formula  symmetry  system  theory  remark  result
CoIrAsO6  P-31c  (0001) surface  ML-RPBE  -  hydrogen adsorption energy calculated with the RPBE functional -0.70 eV
SiP (silicon monophosphide)  Cmc21  P-site O  ML-r2SCAN+rVV10 with HSE06 band edges  further charges may be stable  acceptor level (0/1−) above Ev 0.88 eV